Machine-learning estimates, not calculations

Crystal  Functional  Remark  Work of separation [J/m²]
Sc(0001) on ZrO2(001) (tetragonal zirconia structure)  ML-estimated r²SCAN+rVV10  this method failed a lab check: a work of adhesion's change between two substrates  2.62
NbSb2(10-1)/Zr2N2S(0001)  ML-estimated r²SCAN+rVV10  this method failed a lab check: work of separation  0.56